ML-DFT (r2SCAN) gives a (110)-oriented CrLuZnS4 surface (space group Imma, no. 74) a surface energy of 0.7 J/m2.